## amorphous Al–As–Se (17 at.% Al, 46 at.% As and 37 at.% Se)
ML-r2SCAN+rVV10 results
remark: a learned potential made the glass
ΔE_f: -0.30 eV atom⁻¹

## amorphous Co43Ti49Mg8
ML-r2SCAN results
remark: a learned potential made the glass
ΔE_f: -0.07 eV atom⁻¹

## amorphous BAlSiZnOx (B:Al:Si:Zn = 51:28:15:6)
ML-r2SCAN+rVV10 results
remark: a learned potential made the glass
ΔE_f: -2.72 eV atom⁻¹

## amorphous Co–Y–Zr (58 at.% Co, 23 at.% Y and 19 at.% Zr)
ML-r2SCAN results
remark: a learned potential made the glass
ΔE_f: -0.02 eV atom⁻¹

## amorphous InSnSiOx (In:Sn:Si = 51:35:14)
ML-r2SCAN+rVV10 results
remark: a learned potential made the glass
ΔE_f: -1.94 eV atom⁻¹

## amorphous Sc–Te–Se–S (13 at.% Sc, 15 at.% Te, 70 at.% Se and 2 at.% S)
ML-r2SCAN+rVV10 results
remark: a learned potential made the glass
ΔE_f: -0.27 eV atom⁻¹

## amorphous Zr–Co–Fe (49 at.% Zr, 41 at.% Co and 10 at.% Fe)
ML-r2SCAN results
remark: a learned potential made the glass
ΔE_f: -0.05 eV atom⁻¹

## amorphous AlZnBOx (Al:Zn:B = 39:33:28)
ML-r2SCAN+rVV10 results
remark: a learned potential made the glass
ΔE_f: -2.54 eV atom⁻¹

## amorphous HfSiTeAlOx (Hf:Si:Te:Al = 35:26:25:14)
ML-r2SCAN+rVV10 results
remark: a learned potential made the glass
ΔE_f: -2.78 eV atom⁻¹

## amorphous Ta88Al6Mg5B1 oxide
ML-r2SCAN+rVV10 results
remark: a learned potential made the glass
ΔE_f: -3.04 eV atom⁻¹

## amorphous GeWTiBiOx (Ge:W:Ti:Bi = 58:25:9:8)
ML-r2SCAN+rVV10 results
remark: a learned potential made the glass
ΔE_f: -1.95 eV atom⁻¹

## amorphous Ba59Sn31Mg10 oxide
ML-r2SCAN+rVV10 results
remark: a learned potential made the glass
ΔE_f: -2.57 eV atom⁻¹

## amorphous Ni–Co–B (58 at.% Ni, 2 at.% Co and 40 at.% B)
ML-r2SCAN results
remark: a learned potential made the glass
ΔE_f: -0.15 eV atom⁻¹

## amorphous Ni–Mo–Nb (50 at.% Ni, 42 at.% Mo and 8 at.% Nb)
ML-r2SCAN results
remark: a learned potential made the glass
ΔE_f: 0.11 eV atom⁻¹

## amorphous TiHfMgAlOx (Ti:Hf:Mg:Al = 41:33:17:9)
ML-r2SCAN+rVV10 results
remark: a learned potential made the glass
ΔE_f: -3.41 eV atom⁻¹

## amorphous Ca–Te–Se (37 at.% Ca, 35 at.% Te and 28 at.% Se)
ML-r2SCAN+rVV10 results
remark: a learned potential made the glass
ΔE_f: -1.09 eV atom⁻¹